According to ML-r2SCAN with HSE06 band edges, N at the O position (NO) in lanthanum zirconium oxide (La2Zr2O7) (C2/m) (remark: further charges may be stable) has an acceptor ionization energy (0/-1) of 2.1 eV.
According to ML-hybrid DFT (HSE06), Ag on Nb's site in Sr2GaNbO6 (I4/m) (remark: further charges may be stable) has an acceptor ionization energy (0/-1) of 1.1 eV.
According to ML-DFT (r2SCAN), the (001) surface plane of CsEuAsS3 (P2_1/c) has an ionization potential of 2.0 eV.
At the ML-r2SCAN+rVV10 with HSE06 band edges level, Be(0001)/zircon-type ZrSiO4(100) shows a barrier height ΦBn of 1.9 eV.
According to ML-r2SCAN+U, Sr2CoMoO6 (P2_1/c) has an incompressibility of 148 GPa.
At the ML-DFT (r2SCAN) level, an amorphous SiO2–HfO2 dielectric stack incorporating a layer of Lu–P–O with cation fractions of 75% Lu and 25% P (remark: a learned potential made the glass; this method failed a lab check; the HfO2 is largely crystalline) shows a ΔVT of -0.25 V.
At the ML-r2SCAN+rVV10 with HSE06 band edges level, a LiBr(100) [Fm-3m]/CaSrTi2O6(110) [I4mm] [perovskite (100)] heterostructure shows a VBM of the film relative to the substrate of 1.0 eV.
According to ML-r2SCAN+rVV10, Dy4Tl5 (P6_3/mcm) has a shear modulus of 29 GPa.